formula, symmetry, system, theory, remark, charge-state transition level (+/0) referenced to the VBM [eV]
rhombohedral AlS (aluminum monosulfide), R-3m, S_i defect, ML-HSE06, further charges may be stable, 0.32
BiF5, I4/m, Zr on Bi's site, ML-DD-RSH-CAM, further charges may be stable, 2.95